Estimates from a network trained on simulations for possibly hypothetical materials (not simulated directly):

CaHfAs3H5O13 (space group C2/c); ML-r2SCAN+rVV10; estimated bandgap 4.9 eV
SrSc2O4 (space group Fd-3m), Sr on Sc's site; ML-r2SCAN with HSE06 band edges (remark: further charges may be stable); charge-state transition level (0/1-) referenced to the VBM 0.9 eV
Sr3V2WO9 (space group P4/mmm, tetragonal); ML-r²SCAN; estimated bandgap 0.0 eV
LuPd4Cd (space group F-43m), (100) surface; ML-r²SCAN; surface energy σ 1.4 J/m²